Machine-learning estimates, not calculations

Calculations on SrSnO3(001) covered by FePt(001) with ML-estimated r²SCAN+rVV10 (remark: this method failed a lab check: work of separation) yield a work of separation of 2.65 J/m².